Approximate values from a learned model:

When K4CaP14 (space group P1) is calculated with ML-PBEsol, the shear modulus is 6.1 GPa.